Neural-network predictions.

Crystal, Method, Remark, Electron barrier [eV]
tantalum hemicarbide/silicon(111), ML-r2SCAN with HSE06 band edges, this method failed a lab check, 0.39
ScPd/indium phosphide (100), ML-r2SCAN with HSE06 band edges, this method failed a lab check, 0.13